# A fitted model's guesses for possibly hypothetical materials (not first-principles results)

* O13P4Y2 (#15): ML-r²SCAN+rVV10 (remark: without LO-TO splitting) highest zone-center phonon frequency 1296 cm-1
* a-Si0.72Na0.28O1.58: ML-r²SCAN+rVV10 (remark: a learned potential made the glass) formation energy -2.85 eV/atom
* Ca4TeS3 (C2/m), As on S's site, in the growth that favours it most: ML-r²SCAN+rVV10 with HSE06 band edges (remark: further charges may be stable) formation energy with Fermi level in mid gap 0.37 eV
* Hf2N2S (#194): ML-r²SCANh (remark: without LO-TO splitting) highest zone-center phonon frequency 677 cm-1
* Mg2Pt7 (C2/m), (40-1) surface: ML-PBEsol work function 5.01 eV
* ClH2N3Si2 (#29): ML-r²SCAN+rVV10 bulk modulus 39.1 GPa
* BLa2N3 (#14), nitrogen self-interstitial, in the growth that favours it most: ML-r²SCAN with HSE06 band edges (remark: further charges may be stable) formation energy with Fermi level in mid gap 2.43 eV
* Fm-3m CdF2(110) on I-42d CuAlS2(110): ML-r²SCAN+rVV10 (remark: this method failed a lab check) work of separation 1.50 J/m²
* LaNdV2O8 (Cc): ML-r2SCAN (remark: without LO-TO splitting) highest zone-center phonon frequency 911 cm-1
* Al2CuSe4 (#227), neutral copper vacancy, Cu-rich: ML-r2SCAN formation energy 1.45 eV
* S2Ti3Zr2 (#12), (101) facet: ML-r2SCAN surface energy 1.51 J/m2
* H6KRhZn (#149): ML-r2SCAN mean electron effective mass 0.81 m_e